Machine-learning estimates (not calculations).

triclinic Cs3In2GaSe6 [P-1] | ML-r2SCAN meta-GGA | high-frequency dielectric constant 4.4